Surrogate-model predictions

| compound | case | method | result |
|---|---|---|---|
| 4H-SiC | Ga_Si substitutional defect adjacent to one Cu atom in place of a host Si atom | ML-HSE06 | binding energy of the -1 complex 0.04 eV |
| θ-Al2O3 | calcium on the aluminum site next to indium in place of one aluminum atom | surrogate HSE06 | binding energy of the pair in charge state +1 0.04 eV |